Machine-learning estimates, not calculations

[ML-estimated HSE] diamond cubic silicon, (V_Si–Na_i) defect complex: binding energy of the complex for neutral defects (energy cost of separating the pair) = 1.45 eV
[ML-HSE] molybdenite (molybdenum disulfide) [#194], (Ge_Mo–O_S) defect complex: binding energy of the complex for neutral defects (energy cost of separating the pair) = 0.12 eV
[ML-estimated HSE] theta-alumina [#12], (As_Al–Fe_Al) defect complex: binding energy of the complex for (As_Al–Fe_Al)⁻² formed from As_Al⁻¹ + Fe_Al⁻¹ (energy cost of separating the pair) = -0.17 eV